Machine-learned estimates follow: all values approximate what the named method would give, and none is a calculation or measurement. Some random noise has been added.

For an interstitial Ag atom bound to the vacancy-dopant cluster Bi4V in germanium, the surrogate HSE06 sequential binding energy (energy with which the preformed neutral cluster holds one further neutral interstitial) is about 0.9 eV.
Estimated solute segregation energy (energy with the dopant at its preferred interface site less that with it in the semiconductor) for a single S atom replacing Si sitting between the GdSi film and the SiGe(110) surface (remark: an idealized interface) (surrogate r2SCAN): -5.0 eV.
Based on surrogate r2SCAN, the segregation energy (negative when the best interface site is more stable than a site inside the semiconductor) for Pd at an interstitial site at the Si(110) face beneath a layer of RhSi (remark: an idealized interface) is estimated at -1.6 eV.
Surrogate HSE06 interstitial trapping energy (energy before capture minus energy after, neutral charge states throughout) for the vacancy-dopant cluster SbV in silicon after capturing the H interstitial: about 2.2 eV.
The surrogate HSE06 neutral complex binding energy for anatase TiO2 containing substitutional Mo on the Ti site and the As-on-Ti substitution as nearest neighbours is 2.7 eV.
In the surrogate r2SCAN description of an interstitial W atom placed at the Al-on-Si(111) interface (remark: an idealized interface), the dopant segregation energy (positive if the dopant prefers the semiconductor interior to every interface site) is -3.1 eV.
In this work, the interfacial work of separation (both surfaces relaxed, impurity retained by the one that binds it more strongly) for delafossite-type PdCoO2(01-12) coated with Ru(0001), with 10.2 atoms/nm² of C at the boundary (remark: not checked against measurements) at the surrogate r2SCAN level is about 2.10 J/m².
The surrogate r2SCAN value of the best-site segregation energy (interface minus semiconductor interior) for substitutional Se at the Zn/Ge(001) interface (remark: an idealized interface) is -2.9 eV.
According to surrogate HSE06, the neutral-pair binding energy (positive when the pair is more stable than its separate neutral parts) for a single Al interstitial immediately neighbouring the vanadium interstitial in zinc-blende GaAs equals 1.06 eV.
For reference, the surrogate r2SCAN+rVV10 film-substrate work of separation (including relaxation, with the impurity remaining on the surface where it is more stable) for wurtzite-type GaN(10-10) covered first with F at a coverage of 1.17 ML and then with Sn(100) (remark: this method failed its lab check) is 1.5 J/m².
For the defect binding energy (pair and separate parts all uncharged, positive means bound) of one Ti atom adsorbed on the sheet next to the P-on-Mo substitution in monolayer MoTe2, surrogate HSE06 yields 3.74 eV.
The surrogate HSE06 data give the pair binding energy (energy of the isolated neutral defects minus that of the neutral pair) for a defect pair in silicon with interstitial Fe next to a substitutional Zr atom as 1.5 eV.
For the Pd(001)/Pd-ended PdCoO2(0001) (delafossite structure) interface after the addition of Zr at 0.45 monolayer coverage (remark: not checked against measurements), surrogate r2SCAN gives the relaxed adhesion energy (work per area to split the interface, minimized over which surface keeps the impurity) as about 3.5 J/m².
